A fitted model's guesses for known or invented materials (not first-principles results):

ML-HSE06 + SOC run on junction between Si0.25Ge0.75 and Si0.1875Ge0.75Sn0.0625, (001) orientation, at the in-plane lattice constant of Si (remark: this method failed a lab check) finished: valence band offset Ev(Si0.25Ge0.75) − Ev(Si0.1875Ge0.75Sn0.0625) = -0.21 eV